Near room temperature, the ML-estimated atomic volume Ω of Pr3Sc2Ni17In is 13.65 Å³.
Near room temperature, the ML-estimated atomic volume Ω of Bi2Zn2Ba is 29.4 Å³.
Near room temperature, the ML-estimated atomic volume Ω of InAlMg3O6 is 11.39 Å³.